At the ML-r2SCAN shifted to the HSE06 gap level, RbBiBrF3 [P-1] shows a V_d of 28.

At the ML-r2SCAN+rVV10 shifted to the HSE06 gap level, K4O3Pb [P2_1] shows a V_d of 12.

At the ML-r2SCAN shifted to the HSE06 gap+SOC level, Ca2AuO2Cl [R-3m] shows a V_d of 18.

According to ML-r2SCAN shifted to the HSE06 gap, CsHTeO3 [P-1] has a V_d of 31.

At the ML-r2SCAN+rVV10 shifted to the HSE06 gap level, Cl8MgSr3 [C222] shows a V_d of 47.

According to ML-r2SCAN+U shifted to the HSE06 gap, AlBe2F5Fe2O5 [Pma2] has a V_d of 8.

At the ML-r2SCAN+U shifted to the HSE06 gap level, Ho2MnB5MoO13 [P21/c] shows a V_d of 39.

At the ML-r2SCAN shifted to the HSE06 gap+SOC level, AsCaIO2 [P2_1/m] shows a V_d of 20.